In place of calculations or measurements, all entries below give a machine-learned model's estimate of what the named method would yield. Some random noise has been added.

Note on the defect in Ge made by adding one B atom in an interstitial position to a vacancy decorated with four In on adjacent substitutional sites (remark: all defects neutral): incremental interstitial binding energy with ML-estimated HSE06 is 2.5 eV.
Here the trap binding energy (last interstitial only, all species neutral, positive if trapped) for one B atom in an interstitial position added to the vacancy-centred AlV cluster in Si (Fd-3m) is given by ML-estimated HSE06 as 6.1 eV.
This section concerns a vacant site bordered by one Si and three Sn in substitutional positions in germanium, whose total neutral-cluster binding energy in ML-estimated HSE06 is 1.5 eV.
In this work, the pair dissociation energy (energy needed to split the neutral pair into isolated neutral defects) for a pair of adjacent defects in SiGe, ordered as zinc blende (the real alloy is random) comprising an extra C atom between lattice sites and Zr occupying one Si site at the ML-estimated HSE06 level is about 1.6 eV.
Result for the complex formed when the Au interstitial joins a vacancy decorated with four C on adjacent substitutional sites in germanium, ML-estimated HSE06 level, interstitial trapping energy (energy before capture minus energy after, neutral charge states throughout): 4.2 eV.
In ML-estimated HSE06, the neutral-pair binding energy associated with one Ta atom in place of a host Si atom as a nearest neighbour of a single Ta atom replacing Ge in SiGe, ordered as zinc blende (the real alloy is random) is 1.69 eV.
What does ML-estimated HSE06 give for the neutral binding energy (referenced to the two isolated neutral defects, positive if pairing is favoured) of SiGe, ordered as zinc blende (the real alloy is random) with one Al atom in place of a host Si atom sitting right next to the Ba_Si substitutional defect? 0.7 eV.
Question: For a defect pair in SiGe (F-43m) with Se at a site normally held by Ge next to interstitial S, what is the neutral-pair binding energy (positive when the pair is more stable than its separate neutral parts) in ML-estimated HSE06? Answer: 1.4 eV.
The ML-estimated HSE06 prediction for the pair binding strength (energy by which the neutral pair lies below its separate neutral constituents) of Cl at an interstitial site paired with a single Ta interstitial at nearest-neighbour distance in silicon is about 0.8 eV.
Entry for an extra Co atom between lattice sites attached to the vacancy-centred P2V cluster in Ge: ML-estimated HSE06 interstitial binding energy (relative to the existing neutral cluster and a distant neutral interstitial, positive if bound) = 3.78 eV.
The short answer is that the ML-estimated HSE06 capture energy (drop in energy on adding one neutral interstitial to the neutral cluster) for one Pt atom in an interstitial position trapped by a cluster of one Sb substituted next to a vacancy in silicon is 4.22 eV.
Evaluating the binding energy (cost of moving the two defects far apart, all species neutral) for a complex of the Au_Ge substitutional defect and the Nb_i defect at nearest-neighbour separation in SiGe, ordered as zinc blende (the real alloy is random) with ML-estimated HSE06 gives about 2.0 eV.
According to ML-estimated HSE06, the binding energy (cost of moving the two defects far apart, all species neutral) for In at a site normally held by Si as a nearest neighbour of substitutional N in Si equals 2.1 eV.
This section concerns the Al3SbV cluster in Ge (Fd-3m) (remark: all defects neutral), whose cumulative binding energy in ML-estimated HSE06 is 3.1 eV.
For reference, the ML-estimated HSE06 trapping energy (energy released when the neutral cluster binds one more neutral interstitial) for the Co_i defect trapped by the N3V complex in silicon is 0.82 eV.
If you need the neutral-pair binding energy (positive when the pair is more stable than its separate neutral parts) for the C_i defect and one Sn atom in place of a host Si atom on neighbouring sites in Si, ML-estimated HSE06 gives about 0.7 eV.
Entry for interstitial Zr next to Sn occupying one Ge site in germanium: ML-estimated HSE06 complex binding energy (sum of the two neutral formation energies minus that of the neutral pair) = 0.1 eV.
In the ML-estimated HSE06 description of Ca substituting for Ge paired with Cr at an interstitial site at nearest-neighbour distance in SiGe (F-43m), the defect-pair binding energy (all species neutral, positive for attraction) is 2.2 eV.
